Machine-learning estimates for materials that may not exist (not first-principles results):

Q: What does ML-r2SCAN+rVV10 with HSE06 band edges give for I4/mcm Mo5Si3(110) on Fm-3m BaF2(110) (remark: this method failed a lab check)?
A: The electron barrier is 2.67 eV.